Machine-learning estimates, not calculations

ML-HSE06 run on YF3 in Pnma, mobile interstitial Hf [+2], orthorhombic finished: diffusion barrier = 1.78 eV
estimated r2SCAN run on ZnO in P63mc, -2 state of Ge_Zn bound to a nearest-neighbour Zn vacancy, wurtzite finished: migration barrier = 1.38 eV